MnHf(PO4)2 (space group I-4m2) (at 300 K) was studied in ML-r2SCAN+U, where its isotope-pure lattice thermal conductivity (LTC) equals 8.7 W/m-K.